| Formula | Symmetry | Functional | max. phononic bandgap width [cm-1] |
|---|---|---|---|
| InV | No. 123 | ML-r²SCAN | 4 |
| Hf10MnP13Ta | No. 1 | ML-r²SCAN | 43 |
| Ra2ZnTeO6 | P63mc | ML-r²SCAN | 53 |
| AlCo4Zn3 | No. 139 | ML-r²SCAN | 16 |
| Hf5Si4 | P41212 | ML-r²SCAN | 77 |
| CdCu2Se2SnTe2 | No. 5 | ML-r²SCAN+rVV10 | 9 |
| GaGd3O6 | No. 36 | ML-r²SCAN | 23 |
| FeLiP2V2 | No. 62 | ML-r²SCAN | 16 |
| Cr2Cu5Ho9Pd3S25 | No. 161 | ML-r²SCAN | 21 |
| C28H30N4O4 | No. 2 | ML-r²SCAN+rVV10 | 1256 |
| Ca2MgAs2 | Cmc21 | ML-r²SCAN+rVV10 | 6 |
| Tl4Co3Br10 | P-1 | ML-r²SCAN+U | 30 |